Predictions of a model fitted to DFT for possibly hypothetical materials (not calculations)

the SrVO3–Si (111) interface was studied in ML-r2SCAN with HSE06 band edges (remark: this method failed a lab check), where its electron barrier equals 0.5 eV.
the CrP2–Si (001) interface, with segregated Sr was studied in ML-r2SCAN with HSE06 band edges (remark: this method failed a lab check), where its electron barrier equals 0.3 eV.
Within ML-r2SCAN with HSE06 band edges, the Nb3In–β-Ga2O3 (-201) interface (remark: this method failed a lab check) is found to have an electron barrier of 0.0 eV.
the Nb3Ga–4H-SiC (000-1) interface was studied in ML-r2SCAN with HSE06 band edges (remark: this method failed a lab check), where its electron barrier equals 1.5 eV.
the MgAu–CdZnTe2 (110) interface was studied in ML-r2SCAN with HSE06 band edges (remark: this method failed a lab check), where its electron barrier equals 0.5 eV.
Within ML-r2SCAN with HSE06 band edges, the Pd2Ga–GaSb (110) interface (remark: this method failed a lab check) is found to have an electron barrier of 0.4 eV.
NbGa3 on Ga2AsP(001) was studied in ML-r2SCAN with HSE06 band edges (remark: this method failed a lab check), where its electron barrier equals 1.0 eV.
Within ML-r2SCAN with HSE06 band edges, the TiRe–β-Ga2O3 (100) interface (remark: this method failed a lab check) is found to have an electron barrier of 0.1 eV.
ZrMo2 on AlN(000-1) was studied in ML-r2SCAN with HSE06 band edges (remark: this method failed a lab check), where its electron barrier equals 1.2 eV.
the ErGa3–GaSb (001) interface was studied in ML-r2SCAN with HSE06 band edges (remark: this method failed a lab check; 4f levels left out), where its electron barrier equals 0.2 eV.
Within ML-r2SCAN with HSE06 band edges, the PdCu3–AlGaAs2 (110) interface (remark: this method failed a lab check) is found to have an electron barrier of 0.9 eV.
Within ML-r2SCAN with HSE06 band edges, the YGa6–AlGaN2 (000-1) interface (remark: this method failed a lab check) is found to have an electron barrier of 1.8 eV.